* C$_4$H$_{14}$N$_2$O$_{16}$Se$_6$Hg$_2$ [P-1, triclinic]: ML-r²SCAN+rVV10 CBM effective mass 2.07 m_e
* Ti4PdZnGa10 [P-4m2, #115]: ML-r²SCAN estimated VBM–CBM gap 0.00 eV
* GaAsSb (Sb fraction 0.3125)/Al$_{0.25}$Ga$_{0.75}$As$_{0.8125}$P$_{0.1875}$ heterostructure, pseudomorphic on InP(001): ML-HSE06+SOC (remark: this method failed a lab check) barrier height for electrons going from GaAs$_{0.6875}$Sb$_{0.3125}$ to Al$_{0.25}$Ga$_{0.75}$As$_{0.8125}$P$_{0.1875}$ 0.20 eV
* Ge(110) covered by ZrPt$_3$: ML-r²SCAN with HSE06 band edges (remark: this method failed a lab check) φ$_{Bn}$ 0.54 eV
* InTi$_2$ [P4/mbm, tetragonal], (211) surface plane: ML-r²SCAN+rVV10 vacuum work function 4.09 eV
* Al$_3$Rh$_4$ [Pnma, orthorhombic]: ML-r²SCAN heat of formation -0.88 eV/atom
* LiHg$_2$GaS$_4$ [Pmn2$_1$, orthorhombic], vacant Li site: ML-r²SCAN with HSE06 band edges (remark: further charges may be stable) trap level E$_t$ − E$_v$ (0/1−) 0.37 eV
* Y$_2$AgCu$_2$ [Immm, orthorhombic]: ML-r²SCAN heat of formation -0.23 eV/atom
* LaY$_2$Ag$_9$S$_9$ [R-3, rhombohedral], vacant Ag site, in the growth that favours it most: ML-r²SCAN+rVV10 with HSE06 band edges (remark: further charges may be stable) E$_{form}$ (E$_F$ at midgap) 0.01 eV
* Ni$_2$Pd$_3$Te$_5$Se$_5$ [Pmmm, orthorhombic]: ML-r²SCAN+rVV10 estimated VBM–CBM gap 0.00 eV
* Zr$_4$InSn [Pm, monoclinic]: ML-r²SCAN heat of formation -0.42 eV/atom
* glassy 60.8HfO$_2$·28.7SrO·10.5Al$_2$O$_3$: ML-r²SCAN+rVV10 (remark: a learned potential made the glass) tensile modulus 108 GPa
* ML TiS$_3$/Td-MoTe$_2$: ML-r²SCAN+rVV10 unrelaxed work of separation W$_{sep}$ 0.32 J/m2
* film of CaNb$_2$O$_6$(100) on WB(001): ML-r²SCAN+rVV10 (remark: this method failed a lab check) ideal work of separation 0.79 J/m2
* Rh [Fm-3m], dilute Cu solute: ML-r²SCAN enthalpy of dissolution of the solute from its elemental form 0.30 eV
* glassy 53.5MgO·16.3La$_2$O$_3$·30.2SiO$_2$: ML-HSE (remark: a learned potential made the glass) estimated band gap including tail states 5.28 eV
* Sr2MgAlSe4 [Cm]: ML-r²SCAN+rVV10 bulk modulus B 41.9 GPa
* CaS(100) deposited on Mg$_3$Sb$_2$(10-11), coincidence cell 2: ML-r²SCAN+rVV10 with HSE06 band edges barrier height for holes going from CaS to Mg$_3$Sb$_2$ -2.37 eV
* InAlSb (In fraction 0.375)/InAlSb (In fraction 0.875) heterostructure, pseudomorphic on In$_{0.6875}$Ga$_{0.3125}$As(001): ML-HSE06+SOC (remark: this method failed a lab check) barrier height for holes going from In$_{0.375}$Al$_{0.625}$Sb to In$_{0.875}$Al$_{0.125}$Sb -0.34 eV
* Sr3MgNb2O9 [P-3m1], O vacancy: ML-DD-RSH-CAM (remark: further charges may be stable) trap level E$_t$ − E$_v$ (1+/0) 4.86 eV
* LiF(100) deposited on Nd$_2$O$_2$S(0001): ML-r²SCAN+rVV10 with HSE06 band edges (remark: 4f levels left out) barrier height for holes going from LiF to Nd$_2$O$_2$S -3.96 eV
* glassy Si$_{62}$B$_8$N$_7$H$_{23}$ (at.%, ρ = 2.081 g/cm³): ML-r²SCAN+rVV10 (remark: a learned potential made the glass) energy of formation 0.09 eV/atom
* Mg$_5$Sc$_{15}$In$_{16}$ [P6$_3$/mcm, hexagonal]: ML-r²SCAN elastic shear modulus 40.7 GPa
* Fm-3m ErSb(100) on Fm-3m CaF2(111): ML-r²SCAN+rVV10 (remark: this method failed a lab check) ideal work of separation 0.63 J/m2